A fitted model's guesses for materials that may not exist.

With ML-r2SCAN+rVV10 shifted to the HSE06 gap, we obtain for Li2PbCl4 [Pbam] an α at 589 nm (direct transitions only) of 0.0 per μm.

With ML-r2SCAN shifted to the HSE06 gap, we obtain for NaLaWO4(SeO4) [I-4] an α at 589 nm (direct transitions only) of 0.0 per μm.